ML estimates for known or invented materials.

Ba2SrAg7 (P3m1) was studied in ML-DFT (r2SCAN), where its resistivity × MFP along the best axis equals 20.6 ×10⁻¹⁶ Ω m².
EuPd5Au7 (Imm2) was studied in ML-DFT (r2SCAN), where its resistivity × MFP along the best axis equals 14.5 ×10⁻¹⁶ Ω m².